ML-HSE06 gives AuSe6Cl2 (R3m) a predicted band gap of 0.30 eV.

an ML model of a learned potential predicts that amorphous Ge–As–Te–Se (23 at.% Ge, 29 at.% As, 35 at.% Te and 13 at.% Se) has a density of 4.92 g/cc.